Formula & Space group & Method & Static dielectric constant κ \\
\hline
orthorhombic Ba$_{2}$CuF$_{6}$ & Cmce & ML-r²SCAN and HSE06 & 11 \\
tetragonal copper(II) tungstate & I4/mmm & ML-HSE06 & 15 \\
monoclinic Ca$_{9}$Ga$_{6}$Hg$_{2}$O$_{20}$ & Cc & ML-r2SCAN & 14 \\
cubic lanthanum orthophosphate & P2$_{1}$3 & ML-r2SCAN & 11 \\
triclinic K$_{2}$VSe$_{2}$S & P$\bar{1}$ & ML-r²SCAN and r²SCAN+rVV10 & 8 \\
rhombohedral RbPb$_{2}$(PO$_{4}$)$_{3}$ & R$\bar{3}$ & ML-r2SCAN & 9 \\
trigonal SrZnCd$_{2}$O$_{4}$ & P$\bar{3}$m1 & ML-r2SCAN & 13 \\
RaBiO3 & R3 & ML-r2SCAN & 26 \\
orthorhombic LiAl$_{2}$O$_{2}$N & Pmc2$_{1}$ & ML-r2SCAN & 7 \\
trigonal RuReF$_{7}$ & P$\bar{3}$m1 & ML-r²SCAN+U and HSE06 & 5.0 \\
tetragonal Cd$_{4}$BeTe$_{5}$ & I$\bar{4}$m2 & ML-r²SCAN and r²SCAN+rVV10 & 10 \\
orthorhombic Fe$_{2}$GaVO$_{6}$ & Pna2$_{1}$ & ML-r²SCAN+U and HSE06 & 19 \\
triclinic Sc(TeO$_{3}$)F & P$\bar{1}$ & ML-r2SCAN & 13 \\
monoclinic RbCu$_{2}$Sc$_{3}$Te$_{6}$ & C2/m & ML-r²SCAN and r²SCAN+rVV10 & 20 \\
monoclinic CaBeP$_{2}$O$_{7}$ & P2$_{1}$/c & ML-r²SCAN and HSE06 & 7 \\
SrMnF6 & R-3 & ML-r²SCAN+U and HSE06 & 5.9 \\
orthorhombic BeMnO$_{2}$ & Pca2$_{1}$ & ML-r²SCAN+U and HSE06 & 9 \\
hexagonal La$_{3}$ZnGaS$_{7}$ & P6$_{3}$ & ML-r2SCAN & 17 \\
tetragonal magnesium metaborate & I$\bar{4}$2d & ML-r²SCAN0 & 7 \\
monoclinic MgCrP$_{2}$O$_{7}$ & Cc & ML-PBEsol+U & 8 \\
rhombohedral MnPtRh$_{2}$O$_{6}$ & R3 & ML-r²SCAN+U and HSE06 & 13 \\
orthorhombic Ca$_{3}$Ti$_{19}$Al$_{3}$O$_{39}$ & Pbcm & ML-PBE0 & 20 \\
rhombohedral AuScS$_{2}$ & R$\bar{3}$m & ML-r²SCAN and PBEsol+U & 13 \\
triclinic TiZnN$_{2}$O$_{2}$F$_{8}$ & P$\bar{1}$ & ML-r²SCAN and r²SCAN+rVV10 & 6.0 \\